Calculated results with some random noise added

| compound | symmetry | system | method | remark | transition level ε(+1/0) measured from the VBM [eV] |
|---|---|---|---|---|---|
| monoclinic hafnium dioxide | P21/c, #14 | Zr-F pair (Zr(Hf)–F(i)) | approximate HSE06 | Zr_Hf–F_i(+1) can rearrange into a lower defect; the host may rearrange around Zr_Hf–F_i(0); Zr_Hf–F_i can rearrange into a lower defect | 0.52 |